- amorphous SiO2–HfO2 dielectric stack whose neodymium oxide interlayer contains 3.6×10¹⁴ cations per square centimetre: ML-r2SCAN (remark: a learned potential made the glass; this method failed a lab check; the HfO2 is largely crystalline) threshold voltage shift ΔV_th -0.574 V